These calculated values have been blurred a little, so none is exact.

Note on the Ge/Si(001) heterojunction with Na incorporated interstitially at the interface (1.69×10¹⁴/cm²): segregation energy relative to bulk germanium with approximate DFT (r2SCAN) is about -0.10 eV.
System: the Sb_Si–B_Ge pair in zinc blende SiGe (F-43m, cubic, ordered arrangement of the alloy atoms); functional: approximate hybrid DFT (HSE06); association energy (neutral defects, > 0 is attractive): 1.3 eV.
The entry for interstitial F at the Al0.25Ga0.75As/GaAs(001) interface (0.78×10¹⁴/cm²) records the approximate DFT (r2SCAN) dopant energy at the interface relative to that in bulk GaAs as about -0.5 eV.
Note that the approximate hybrid DFT (HSE06) association energy (Be_Ga[-] + Sn_Ga[+] → (Be_Ga–Sn_Ga)[0], > 0 is attractive) for Be on Ga's site next to Sn on Ga's site in beta-Ga2O3 (C2/m) is about 0.2 eV.
We report the approximate DFT (r2SCAN) segregation energy relative to bulk germanium for substitutional Pb on the Ge site at the GaAs/Ge(001) interface (1.55×10¹⁴/cm²) as about -0.27 eV.
Entry for 1L-LaOBr/1L-Bi2Se3 (remark: this method failed a lab check: barrier for holes): approximate r2SCAN+rVV10 with HSE06 band edges valence band offset (Bi2Se3 relative to LaOBr) = about 1.6 eV.
For the O_i–O_i pair in HfZrO4 (hafnium zirconate) (Pc, monoclinic, ordered arrangement of the alloy atoms), the metastable (2-/-) CTL above the VBM at the approximate DFT (r2SCAN) level of theory is about 0.62 eV.
What does approximate HSE06 (Ansatz, on a learned potential's structure, coarse mesh) give for the GB segregation energy E_seg per defect of a Σ19(331) grain boundary in Cu with substitutional S at the loose site (2-fold supercell)? -1.00 eV.
With the approximate hybrid DFT (HSE06) functional, the association energy (neutral defects, > 0 is attractive) for the Sn_Ga–Li_Ga pair in wurtzite gallium(III) nitride (P63mc, hexagonal) works out to 3.3 eV.
The approximate DFT (r2SCAN) value of the GB segregation energy E_seg per defect for a Σ13(510) tungsten grain boundary decorated with one boron atom in each of interstitial voids 1 and 3 is about -3.6 eV.
The approximate r2SCAN with HSE06 band edges prediction for the Schottky barrier to the valence band of a LaIr5 contact on Si (110) (remark: this method failed its lab check) is 0.26 eV.
For boron occupying Ge or Si lattice sites at the interface of germanium on (110)-oriented silicon (0.8×10¹⁴/cm²), the approximate DFT (r2SCAN) segregation energy relative to bulk germanium is about 0.08 eV.
What does approximate DFT (r2SCAN) give for the (2+/4+) CTL above the VBM of Sn on Zn's site next to Sn on Zn's site in wurtzite ZnO (P63mc) (remark: Sn_Zn–Sn_Zn(+4) may not be converged)? about 0.85 eV.
For the Schottky barrier to the conduction band for the Ru (0001)/monolayer GaSe contact (remark: this method failed a lab check: a barrier's change between two contacts, against spectra), the approximate r2SCAN+rVV10 with HSE06 band edges value is about 0.93 eV.
